francium potassium lanthanum bromide (FrK<sub>2</sub>LaBr<sub>6</sub>) in R3, No. 146 | ML-r²SCAN+rVV10 | hole mass 14 m_e
cesium potassium neptunium telluride (Cs<sub>3</sub>K<sub>2</sub>NpTe<sub>6</sub>) in C2/m, No. 12 | ML-r2SCAN | hole mass 3.0 m_e